The numbers that follow are not calculations or measurements: all are machine-learned estimates of what the specified method would give. Some random noise has been added.

According to ML-DFT-r2SCAN, the dopant segregation energy for HfTiO4 on Si (100) with Bi on the Si sublattice at the interface (remark: an idealized interface; a learned potential made the glass) equals about -0.83 eV.
System: a single Na interstitial at the interface of Si (100) with an overlayer of ScPd2Ga (relaxed from COD 1523491) (remark: an idealized interface); functional: ML-DFT-r2SCAN; segregation energy (final minus initial energy as the dopant leaves the semiconductor interior for the best interface site): -1.3 eV.
ML-DFT-r2SCAN best-site segregation energy for a substitutional S atom at the RhSi/Ge (100) interface (remark: an idealized interface): about -2.8 eV.
ML-DFT-r2SCAN puts the bulk-to-interface segregation energy for a single C atom replacing Si located at the Si (111)/HfGe boundary (remark: an idealized interface) at -1.9 eV.
For substitutional Be on the Si site at the boundary between Si (100) and a film of HfO2 (remark: an idealized interface; a learned potential made the glass), the energy of segregation (dopant at the optimal interface site minus dopant in the semiconductor) expected from ML-DFT-r2SCAN is -0.6 eV.
